Surrogate-model predictions (not simulated directly).

Compound & Symmetry & System & Method & Work function [eV] \\
\hline
Na6Li4Mo5Br30 & Amm2 & (001) surface & ML-r2SCAN+rVV10 & 6.31 \\
Ba4ZnCu4BiSe2O8 & P31m & (0001) surface & ML-r²SCAN & 3.68 \\
TaP & P63/mmc & (20-21) surface & ML-r²SCAN & 4.24 \\
Pt3CTe & Pm & (010) surface & ML-r2SCAN+rVV10 & 4.79 \\
YInCuBiAu$_4$ & P4$_2$/m, No. 84 & (121) surface plane & ML-r²SCAN & 4.23 \\
Ti$_7$C$_6$Te & P6$_3$/mmc, No. 194 & (21$\bar{3}$0) surface plane & ML-r²SCAN & 3.78 \\
Ti$_5$Ge$_4$ & Pnma, No. 62 & (111) surface plane & ML-PBEsol & 4.26 \\
Sr4Ca9Y3Sb16 & P3m1 & (11-20) surface & ML-r²SCAN & 3.63 \\